Properties predicted by machine learning for materials that may not exist (not simulated directly)

an ML model of a learned potential run on a-Ta0.37Si0.35Ti0.15Al0.13O2.12 finished: mass density = 4.27 g/cm3
ML-r²SCAN run on CaCe2PuN4 (Imma, orthorhombic) finished: ħω_p = 0.98 eV
ML-r2SCAN+rVV10 run on a-Ga0.28Ge0.2Se0.52 (remark: a learned potential made the glass) finished: mass density = 4.83 g/cm3
ML-r2SCAN, quasi-harmonic to first order run on TaBe2Al2Ga2N7 (P-3m1, trigonal) finished: mean linear thermal expansion coefficient at room temperature from r2SCAN = 4.6 ppm/K
ML-r²SCAN run on PdSn on a zinc oxide (0001) substrate finished: interface energy = 1.31 J/m^2
ML-HSE06 run on Tl2Ca3I8 (C2/m, monoclinic) finished: predicted VBM–CBM gap = 4.36 eV
ML-r2SCAN+rVV10 with HSE06 band edges run on monolayer HfSe2 on Mg(10-10) (remark: this method failed a lab check) finished: Schottky barrier Φ_n = 0.16 eV
ML-r2SCAN+U run on NiZrO3(11-20) surface (R3c, rhombohedral), from the bulk band edges finished: ionization energy = 6.93 eV
ML-r²SCAN run on La5Ga3Ge3O18(30-1) surface (C2/m, monoclinic) finished: surface energy σ = 1.23 J/m^2
ML-r²SCAN run on LiMgHfB6 (P-6m2), (11-23) surface finished: surface energy σ = 2.17 J/m^2
ML-HSE06 run on Cs2CaNiF6 (R32, rhombohedral) finished: predicted VBM–CBM gap = 6.47 eV
ML-r2SCAN with HSE06 band edges run on LaZn4 on diamond(001) (remark: this method failed a lab check) finished: Schottky barrier Φ_n = 4.37 eV
ML-r2SCAN+rVV10 run on β-MoTe2(001) on top of hexagonal tungsten disulfide (0001) (remark: this method failed a lab check) finished: separation work = 0.31 J/m^2
ML-r2SCAN+rVV10 run on B2 TbMg(100) on top of cubic gallium arsenide (111)B (remark: this method failed a lab check) finished: separation work = 3.24 J/m^2
ML-HSE06 run on PrPd3O4 (Pm-3n, cubic) (remark: 4f levels left out) finished: predicted VBM–CBM gap = 0.00 eV
ML-r2SCAN+rVV10 run on amorphous Zr89Al6Ta5 oxide (remark: a learned potential made the glass) finished: formation energy per atom = -3.60 eV per atom
ML-r2SCAN+rVV10 with HSE06 band edges run on face-centered cubic silver(100) contact to orthorhombic indium monosulfide (100) (remark: this method failed a lab check) finished: Schottky barrier Φ_n = 0.04 eV
ML-r2SCAN+rVV10 run on Sc3OS(130) surface (Cmcm, orthorhombic) finished: surface energy σ = 1.11 J/m^2
ML-r²SCAN run on Ba15Ca5Y6Mg2Ni2Pd6 (P4mm, tetragonal) finished: ħω_p = 1.68 eV
ML-r2SCAN+rVV10 with HSE06 band edges run on tetragonal dimolybdenum boride (211) contact to rock-salt magnesium oxide (100) (remark: this method failed a lab check) finished: Schottky barrier Φ_n = 3.16 eV
ML-r2SCAN+U+rVV10 run on Ti3Br7Tl (Cm, monoclinic) finished: CBM effective mass = 5.0 m₀
ML-r2SCAN+D4 run on NH4B3H8 (Cmcm, orthorhombic) (remark: without LO-TO splitting) finished: maximum zone-center phonon frequency (no LO-TO splitting) = 3389 1/cm
ML-r2SCAN with HSE06 band edges run on CaMg2N2 (P-3m1, trigonal), La_{Ca} defect, Δμ at the growth limit of lowest defect ΔH_f (remark: further charges may be stable) finished: defect formation energy E^f for a mid-gap Fermi level = 0.09 eV
ML-r2SCAN+rVV10 run on SrYCuTeS2 (Pca2_1, orthorhombic) finished: shear modulus = 29.2 GPa
ML-r2SCAN+rVV10 with HSE06 band edges run on InAl2As3 (Cc, monoclinic), Al_{i} defect (remark: further charges may be stable) finished: trap level E_t − E_v (+1/0) = 1.98 eV
ML-r²SCAN run on SrPdPt2 (C2/m, monoclinic), neutral V_{Pd} defect, Pd-rich finished: formation energy E_f = 0.94 eV
ML-r2SCAN+rVV10 with HSE06 band edges run on Pm-3m BaZrO3(110) on Pbam Bi2Al4O9(100) finished: barrier height for holes going from the film to the substrate = -0.22 eV
ML-r2SCAN+U run on CrSbO4(010) surface (C2/m, monoclinic), from the bulk band edges finished: ionization energy = 6.52 eV
ML-r²SCAN run on Al8Fe3Co3CuNi (Fm-3m, cubic) finished: bulk modulus B = 146 GPa
an ML model of a learned potential run on amorphous La44Al31Sb25 oxide finished: mass density = 4.97 g/cm3
ML-r²SCAN run on Ba3Al3Si2 (Cmcm, orthorhombic) finished: ħω_p = 2.09 eV
an ML model of a learned potential run on amorphous Ti47Sc41As12 oxide finished: mass density = 4.12 g/cm3